Calculated results with some random noise added

Q: What does approximate DFT-HSE06 give for C on Si's site next to a vacancy of Si in α-quartz SiO2 [P3221] (remark: C_Si–v_Si(-2) has rearranged away from the named sites; the host may rearrange around C_Si–v_Si(-2); C_Si–v_Si(-2) may not be converged; C_Si–v_Si can rearrange into a lower defect; the host may rearrange around v_Si(-2))?
A: The E<sub>bind</sub> for C<sub>Si</sub><sup>×</sup> + Vac<sub>Si</sub>′′ ⇌ (C<sub>Si</sub>-Vac<sub>Si</sub>)′′ (positive if bound) is 0.73 eV.

Task: estimate the approximate DFT-HSE06 result for O on N's site next to a vacancy of N in wurtzite GaN [P63mc].
Answer: E<sub>bind</sub> for neutral pair from neutral constituents (positive if bound) 1.28 eV

Q: What does approximate DFT-HSE06 give for the Al<sub>Ge</sub>–Si<sub>Ge</sub> center in argutite (germanium(IV) oxide)?
A: The E<sub>bind</sub> for neutral pair from neutral constituents (positive if bound) is 0.22 eV.

Q: What does approximate DFT-HSE06 give for the Al<sub>Si</sub>–O<sub>C</sub> center in 4H-carborundum [#186]?
A: The E<sub>bind</sub> for Al<sub>Si</sub>′ + O<sub>C</sub><sup>•</sup> ⇌ (Al<sub>Si</sub>-O<sub>C</sub>)<sup>×</sup> (positive if bound) is 1.29 eV.

Task: estimate the approximate DFT-HSE06 result for Ga on As's site next to Se on As's site in zinc-blende GaAs [F-43m].
Answer: E<sub>bind</sub> for neutral pair from neutral constituents (positive if bound) 0.8 eV

Task: estimate the approximate DFT-HSE06 result for B on Mg's site next to F on O's site in MgO [Fm-3m] (remark: B_Mg–F_O can rearrange into a lower defect).
Answer: E<sub>bind</sub> for B<sub>Mg</sub>′ + F<sub>O</sub><sup>•</sup> ⇌ (B<sub>Mg</sub>-F<sub>O</sub>)<sup>×</sup> (positive if bound) 1.09 eV

Task: estimate the approximate DFT-HSE06 result for the Vac<sub>Si</sub>–H<sub>i</sub> center in Si (elemental silicon).
Answer: E<sub>bind</sub> for Fermi level at the valence band maximum (positive if bound) 1.66 eV

Task: estimate the approximate DFT-HSE06 result for the Zr<sub>Y</sub>–H<sub>i</sub> center in cubic yttrium sesquioxide.
Answer: E<sub>bind</sub> for Fermi level in the middle of the gap (positive if bound) -0.38 eV

Task: estimate the approximate DFT-HSE06 result for the Si<sub>Sb</sub>–Vac<sub>Ga</sub> center in GaSb (gallium(III) antimonide) (remark: Si_Sb–v_Ga can rearrange into a lower defect).
Answer: E<sub>bind</sub> for Fermi level at the valence band maximum (positive if bound) 0.05 eV

Task: estimate the approximate DFT-HSE06 result for the Y<sub>Zr</sub>–H<sub>i</sub> center in monoclinic zirconium(IV) oxide [#14].
Answer: E<sub>bind</sub> for Y<sub>Zr</sub>′ + H<sub>i</sub>′ ⇌ (Y<sub>Zr</sub>-H<sub>i</sub>)′′ (positive if bound) 0.26 eV

Task: estimate the approximate DFT-HSE06 result for the Hf<sub>Al</sub>–Vac<sub>Al</sub> center in θ-aluminum(III) oxide.
Answer: E<sub>bind</sub> for Hf<sub>Al</sub><sup>•</sup> + Vac<sub>Al</sub>′ ⇌ (Hf<sub>Al</sub>-Vac<sub>Al</sub>)<sup>×</sup> (positive if bound) 0.33 eV

Task: estimate the approximate DFT-HSE06 result for the O<sub>P</sub>–H<sub>i</sub> center in GaP (gallium monophosphide).
Answer: E<sub>bind</sub> for O<sub>P</sub><sup>•</sup> + H<sub>i</sub><sup>•</sup> ⇌ (O<sub>P</sub>-H<sub>i</sub>)<sup>••</sup> (positive if bound) 0.96 eV

Q: What does approximate DFT-HSE06 give for Hf on Ga's site next to Ti on Ga's site in β-Ga2O3 [C2/m]?
A: The E<sub>bind</sub> for Hf<sub>Ga</sub><sup>•</sup> + Ti<sub>Ga</sub><sup>•</sup> ⇌ (Hf<sub>Ga</sub>-Ti<sub>Ga</sub>)<sup>••</sup> (positive if bound) is -0.31 eV.

Task: estimate the approximate DFT-HSE06 result for the F<sub>O</sub>–Vac<sub>O</sub> center in rutile titanium(IV) oxide (remark: sensitive to the host's soft mode; F_O–v_O(+3) may not be converged).
Answer: E<sub>bind</sub> for F<sub>O</sub><sup>•</sup> + Vac<sub>O</sub><sup>••</sup> ⇌ (F<sub>O</sub>-Vac<sub>O</sub>)<sup>•••</sup> (positive if bound) 0.45 eV

Task: estimate the approximate DFT-HSE06 result for the F<sub>O</sub>–Sr<sub>Hf</sub> center in ferroelectric orthorhombic hafnium(IV) oxide.
Answer: E<sub>bind</sub> for F<sub>O</sub><sup>•</sup> + Sr<sub>Hf</sub>′′ ⇌ (F<sub>O</sub>-Sr<sub>Hf</sub>)′ (positive if bound) 0.89 eV

Q: What does approximate DFT-HSE06 give for the F<sub>O</sub>–Vac<sub>Zr</sub> center in zircon (ZrSiO<sub>4</sub>) (remark: the host may rearrange around F_O(-1); v_Zr(-4) may not be converged)?
A: The E<sub>bind</sub> for Fermi level at the host's own trapped electron's level (positive if bound) is 0.37 eV.

Task: estimate the approximate DFT-HSE06 result for the Zn<sub>In</sub>–Vac<sub>In</sub> center in bixbyite diindium trioxide [#206] (remark: the host may rearrange around Zn_In–v_In(+2); the host may rearrange around Zn_In(+1); the host may rearrange around v_In(+1)).
Answer: E<sub>bind</sub> for Zn<sub>In</sub><sup>•</sup> + Vac<sub>In</sub><sup>•</sup> ⇌ (Zn<sub>In</sub>-Vac<sub>In</sub>)<sup>••</sup> (positive if bound) 1.37 eV

Q: What does approximate DFT-HSE06 give for the Y<sub>Zr</sub>–Vac<sub>O</sub> center in HfZrO<sub>4</sub> (hafnium zirconate) [#7] (ordered alloy)?
A: The E<sub>bind</sub> for neutral pair from neutral constituents (positive if bound) is 4.25 eV.

Task: estimate the approximate DFT-HSE06 result for the C<sub>S</sub>–Ti<sub>Mo</sub> center in molybdenite (moly disulfide) [#194].
Answer: E<sub>bind</sub> for Fermi level in the middle of the gap (positive if bound) 0.2 eV

Task: estimate the approximate DFT-HSE06 result for the Hf<sub>In</sub>–Vac<sub>Zn</sub> center in InGaZnO<sub>4</sub> (indium gallium zinc oxide) [#10] (ordered alloy) (remark: the host may rearrange around v_Zn(0)).
Answer: E<sub>bind</sub> for neutral pair from neutral constituents (positive if bound) 2.2 eV

Task: estimate the approximate DFT-HSE06 result for the H<sub>i</sub>–H<sub>i</sub> center in α-tin(II) oxide.
Answer: E<sub>bind</sub> for neutral pair from neutral constituents (positive if bound) 0.8 eV

Task: estimate the approximate DFT-HSE06 result for the Mg<sub>Al</sub>–Mg<sub>Al</sub> center in rhombohedral lanthanum aluminium oxide [#167] (remark: the host may rearrange around Mg_Al–Mg_Al(0)).
Answer: E<sub>bind</sub> for neutral pair from neutral constituents (positive if bound) 0.58 eV

Task: estimate the approximate DFT-HSE06 result for the As<sub>Ge</sub>–O<sub>i</sub> center in Ge (germanium).
Answer: E<sub>bind</sub> for Fermi level in the middle of the gap (positive if bound) 0.12 eV

Task: estimate the approximate DFT-HSE06 result for the B<sub>Al</sub>–Si<sub>Al</sub> center in AlN (aluminium nitride).
Answer: E<sub>bind</sub> for B<sub>Al</sub><sup>•</sup> + Si<sub>Al</sub><sup>•</sup> ⇌ (B<sub>Al</sub>-Si<sub>Al</sub>)<sup>••</sup> (positive if bound) -0.5 eV